# Predictions of a model fitted to DFT (not simulated directly)

SrB2C2 [I4/mcm], at 300 K
functional: ML-r2SCAN meta-GGA
isotopically pure lattice thermal conductivity: 39 W/(m K)

CdS/Al0.375Ga0.625As0.6875P0.3125 heterojunction, (001) orientation, at the in-plane lattice constant of GaAs
functional: ML-HSE06 + SOC
remark: this method failed a lab check
hole barrier from the first layer into the second: -1.12 eV

Sr2CaY2Sn6Au [Amm2]
functional: ML-r2SCAN meta-GGA
shear modulus: 27.4 GPa

P63/mmc Zr(0001) on R-3m Bi2Te3(0001)
functional: ML-r²SCAN+rVV10 with HSE06 band edges
remark: this method failed a lab check
electron barrier: -0.60 eV

Ta4Ti3C3 [C2/m]
functional: ML-r2SCAN meta-GGA
plasma frequency: 3.23 eV

Ir3GaGe5 [Pmn21], (3 1 0) slab
functional: ML-r2SCAN meta-GGA
surface energy: 1.36 J/m2

bcc Co, calcium dissolved at low concentration
functional: ML-r2SCAN meta-GGA
heat of solution from its element: 2.89 eV

rhombohedral Ga2O3 (0001)/ZnGeO3 (0001)
functional: ML-r²SCAN+rVV10 with HSE06 band edges
valence offset (film less substrate): 0.41 eV

TaTi5Fe6Co6Pt10 [Cmmm]
functional: ML-r2SCAN meta-GGA
plasma frequency: 3.10 eV

Sr6Zr3Zn2Pt2O16 [C2/c]
functional: ML-r2SCAN meta-GGA
static dielectric constant: 23.3

MnIrSi [P-62m], (10-11) slab
functional: ML-r2SCAN meta-GGA
work function: 4.37 eV

amorphous La54Hf33Zr13 oxide
functional: ML-r²SCAN+rVV10
remark: a learned potential made the glass
Young's modulus: 102 GPa

AgIn5S8 [P-42m]
functional: ML-r²SCAN+rVV10
mean electron effective mass: 0.209 m_e

Mg2Ag4Si3 [Cmce]
functional: ML-r2SCAN meta-GGA
plasma frequency: 4.62 eV

hexagonal C (0001)/Ca2Sn (100) stack
functional: ML-r²SCAN+rVV10
remark: this method failed a lab check
work of separation: 0.53 J/m²

FeGe2P3 [Cc]
functional: ML-r2SCAN meta-GGA
plasma frequency: 1.46 eV

Tm2Te3 [C2/m]
functional: ML-GW (G0W0@r²SCAN)
remark: 4f levels left out
predicted band gap: 1.66 eV

Co2Ni4Zn [C2/m]
functional: ML-r2SCAN meta-GGA
bulk modulus: 200 GPa

Sc2Zn4HgTe5Se3 [Imm2]
functional: ML-r²SCAN and r²SCAN+rVV10
static dielectric constant: 13.1

Cs2AgCrBr6 [Fm-3m]
functional: ML-r²SCAN+U+rVV10
hole mass: 0.84 m_e

Cs6O2Te [P31m]
functional: ML-HSE06 hybrid DFT
predicted band gap: 2.34 eV

amorphous La0.77Hf0.15Ti0.08O1.615
functional: ML-r²SCAN+rVV10
remark: a learned potential made the glass
formation energy: -3.71 eV/atom

LiPaN2 [I41/amd], N_Li–Li_N double antisite, charge: 0
functional: ML-r2SCAN meta-GGA
energy to exchange two nearby atoms: 5.43 eV

Li(SeO3)F [P21/m]
functional: ML-r2SCAN meta-GGA
formation energy: -1.37 eV/atom

CsRbSe [R-3m]
functional: ML-HSE06 hybrid DFT
predicted band gap: 2.77 eV

GaF3 (01-12)/WC (10-10) stack
functional: ML-r²SCAN+rVV10
remark: this method failed a lab check
work of separation: 0.66 J/m²

Na2S [Fm-3m], Mg_Na center
functional: ML-r²SCAN with HSE06 band edges
remark: further charges may be stable
transition level above valence band (+1/0): 3.42 eV

Zr (0001) on litharge-type SnO (001)
functional: ML-r²SCAN+rVV10 with HSE06 band edges
electron barrier: -0.20 eV

Os2RuAl [Fm-3m], (3 3 1) slab
functional: ML-r2SCAN meta-GGA
surface energy: 2.80 J/m2

RaP4Te2 [Pnma]
functional: ML-r²SCAN and r²SCAN+rVV10
static dielectric constant: 14.6

amorphous SiO2/HfO2 interface modified by an oxide layer of 75 at.% Ti and 25 at.% Ga on a cation basis
functional: ML-r2SCAN meta-GGA
remark: a learned potential made the glass; this method failed a lab check; the HfO2 is largely crystalline
threshold shift: -0.010 V

Ti2H9C2NO [I-4]
functional: ML-r²SCAN, with HSE06's ε∞
static dielectric constant: 7.3